| crystal | space group | case | functional | surface energy σ [J/m2] |
|---|---|---|---|---|
| Ba₆SrBi₃F₈ (101) | Pbam, no. 55 | - | ML-r2SCAN+rVV10 | 0.57 |
| Ti2Be17 | R-3m | (11-23) surface | ML-r²SCAN | 2.73 |
| Mn₆FeIr (221) | P4/mmm, no. 123 | - | ML-r²SCAN | 2.09 |
| Mg₄Rh₅Ir (110) | P4/mmm, no. 123 | - | ML-r²SCAN | 1.76 |
| Ru₄CS₂ (201) | Cmmm, no. 65 | - | ML-r²SCAN | 1.06 |
| Ba₅Mg₃Mn₂Br₁₂Cl₈ (100) | Pm, no. 6 | - | ML-r2SCAN+rVV10 | 0.37 |
| Li₇Ag₂Sn₃Te₆ (001) | P4mm, no. 99 | - | ML-r²SCAN | 0.21 |
| GeO (10-12) | P6₃mc, no. 186 | - | ML-r2SCAN+rVV10 | 0.41 |
| NaY(CN₂)₂ (001) | I422, no. 97 | - | ML-r²SCAN | 0.71 |
| AlGe (31-1) | Cm, no. 8 | - | ML-PBEsol | 0.79 |
| YPd4KCd | Cmmm | (010) surface | ML-LDA | 0.36 |
| SrCa₃Au₄ (100) | P4/mmm, no. 123 | - | ML-r²SCAN | 0.78 |
| VFe₆ (331) | Fm-3m, no. 225 | - | ML-r2SCAN+rVV10 | 3.01 |
| Mg₅Tl₂S₈ (100) | C2/m, no. 12 | - | ML-r2SCAN+rVV10 | 0.49 |
| La2Zr2O7 | Fd-3m | (331) surface | ML-r2SCAN+rVV10 | 1.52 |
| Ca₂GeS₄ (010) | Ama2, no. 40 | - | ML-r²SCAN | 0.51 |